Machine-learning estimates, not calculations

ML-predicted HSE06 gives lutetium substituting for hafnium next to substitutional tin on the hafnium sublattice in polar orthorhombic HfO2 a binding energy for Lu_Hf(+1) + Sn_Hf(0) → Lu_Hf–Sn_Hf(+1) of 0.19 eV.